Approximate values from a learned model for materials that may not exist (not first-principles results):

With ML-HSE06 hybrid DFT, we obtain for Cs3MnF7(110) surface [#127] (from the bulk band edges) an IP of 6.96 eV.
Calculations on Li3DySr8Sn4(110) surface [#221] with ML-r2SCAN meta-GGA yield an energy of adsorption of H2O (r²SCAN meta-GGA) of -1.04 eV.
With ML-r2SCAN meta-GGA, we obtain for MgBeSn2P4 [#82] (temperature: 300) an average lattice thermal conductivity κ_L at 300 K without isotope scattering (Boltzmann transport equation, r2SCAN) of 23.6 W/(m·K).
With ML-r2SCAN meta-GGA, we obtain for crystalline Y3MoC4 on amorphous ZrO2 (remark: a learned potential made the glass) an unrelaxed W_sep of 3.66 J m-2.
Calculations on a (210)-oriented surface of SrBiO(InO3) [#62] (from the bulk band edges) with ML-r2SCAN meta-GGA yield an IP of 5.71 eV.
With ML-r2SCAN0, we obtain for NaSn3Te6P3 [P21/c] (remark: without LO-TO splitting) a highest optical phonon frequency at Γ of 432 cm⁻¹.
With ML-r2SCAN meta-GGA, we obtain for CaB3N4H [#15] a ΔE_f of -1.19 eV/atom.
With ML-r2SCAN+rVV10, quasi-harmonic to first order, we obtain for Cu2ZnSiSe4 [I-42m] a r²SCAN orientation-averaged coefficient of linear thermal expansion at 300 K of 9.2 ppm/°C.
Calculations on H32C29N4O4 [#5] with ML-HSE06 hybrid DFT yield a predicted VBM–CBM gap of 3.90 eV.
With ML-r2SCAN meta-GGA, we obtain for the interchange of one Ge atom and one Si atom in ordered Ge0.125Si0.875O2 [#152] (charge: 0) an E_f (close antisite pair) of -0.13 eV.
Calculations on Ca3Si2As4 [#15] with ML-HSE06 hybrid DFT yield a predicted VBM–CBM gap of 1.43 eV.
With ML-r2SCAN+rVV10 with HSE06 band edges, we obtain for antiperovskite Ti3AlC(110) on trigonal hafnium disulfide (0001) (remark: this method failed a lab check) a barrier height Φ_Bn of 0.24 eV.